{"formula": "NiMnF6", "sg": "R-3", "xc": "ML-r²SCAN+U and HSE06", "static dielectric constant": 5.42}
{"formula": "monolayer Sb2Te3 on Re(10-10)", "xc": "ML-r²SCAN+rVV10", "unrelaxed work of separation [J/m²]": 3.46}
{"formula": "Fm-3m Cu(110) on F-43m AgI(110)", "xc": "ML-r²SCAN+rVV10 with HSE06 band edges", "remark": "this method failed a lab check", "electron barrier [eV]": 0.93}
{"formula": "non-crystalline SiCaON (32.7 at.% Si, 4.9 at.% Ca, 46.8 at.% O and 15.6 at.% N)", "xc": "ML-r²SCAN+rVV10", "remark": "a learned potential made the glass", "formation energy [eV/atom]": -2.48}
{"formula": "MgHfIrAu", "sg": "F-43m", "xc": "ML-r2SCAN", "estimated band gap [eV]": 0.00}
{"formula": "Ba5Nb4O15", "sg": "P-3c1", "xc": "ML-r2SCAN", "mean electron effective mass [m_e]": 2.00}
{"formula": "non-crystalline WON (30.2 at.% W, 28.6 at.% O and 41.2 at.% N)", "xc": "ML-r²SCAN+rVV10", "remark": "a learned potential made the glass", "Young's modulus [GPa]": 117}
{"formula": "disodium peroxide", "sg": "P21/c", "case": "(10-1) face, from the bulk band edges", "xc": "ML-HSE06", "ionization energy [eV]": 4.24}
{"formula": "Nb2SnN", "sg": "P63/mmc", "case": "neutral N vacancy, N-rich", "xc": "ML-r2SCAN", "formation energy [eV]": 2.26}
{"formula": "MgGeAsP", "sg": "Pa-3", "xc": "ML-HSE06", "electronic permittivity": 9.9}
{"formula": "DyAsS", "sg": "Pnma", "xc": "ML-r2SCAN", "formation energy [eV/atom]": -1.82}
{"formula": "R-3m BaTiF6(10-10) on P-3m1 MgI2(0001)", "xc": "ML-r²SCAN+rVV10 with HSE06 band edges", "valence offset (film less substrate) [eV]": -4.11}
{"formula": "ordered Te2Mo0.4W0.6", "sg": "Ama2", "xc": "ML-r2SCAN", "bulk modulus [GPa]": 29.5}
{"formula": "non-crystalline niobium barium oxide (Nb0.95Ba0.05O2.425)", "xc": "ML-r2SCAN", "remark": "a learned potential made the glass", "static dielectric constant": 24.1}
{"formula": "potassium tetrathiophosphate", "sg": "Pmn21", "case": "Y on the K site", "xc": "ML-DD-RSH-CAM", "remark": "further charges may be stable", "transition level above valence band (+1/0) [eV]": 3.28}
{"formula": "K8SrZnW4ReO20(AsO4)", "sg": "P1", "xc": "ML-r2SCAN", "bulk modulus [GPa]": 27.6}